Machine-learning estimates, not calculations

Crystal	System	Theory	Remark	Result
aluminium nitride	complex formed by Sc on the Al site and P on the N site	surrogate DFT-HSE06	shallow levels aren't counted	(4+/3+) transition level above the valence band 0.11 eV
ferroelectric orthorhombic hafnium(IV) oxide	complex formed by Mg on the Hf site and Li on the Hf site	estimated DFT-HSE06	shallow levels aren't counted	(1−/2−) double acceptor level above the valence band 1.66 eV